Estimates, from a fitted model

For each compound: ML-estimated modulus of rigidity [GPa]; ML-estimated melting point [K]; ML-estimated heat of formation [eV per atom]; ML-estimated volume per atom [Å³]
CMgNi₂ = 57 1300 -0.12 11.0
Be0.92Cu0.08O (P63mc) = 119 2000 -2.90 7.6
IInO = 17.7 1200 -1.29 25
Al₂Co₃Si₃ = 91 1600 -0.44 12.8
BOTi₂ = 137 2400 -1.88 10.4
CoCr = 107 1700 0.03 11.4
FeGaNi₂ = 45.6 1400 -0.26 11.9
Mg₂₃Zr₆ = 28.7 1100 -0.04 23
Al₂BaO₇Sm₂ = 99 2000 -3.63 12.2
GeC₀.₂₅Ti₀.₇₅ = 89 1600 -0.59 14.7
Cr₂O₈PTa = 88 2000 -2.62 11.1
Br₂Sc = 12.6 1100 -1.83 27
Cs₃O₄P = 11.7 1200 -2.45 22
Mn7Rh9 = 89 1800 -0.28 14.0
Mo0.9Hf0.1 = 113 2700 -0.06 16.0
CaO₉Ti₄ = 71 1900 -3.34 11.2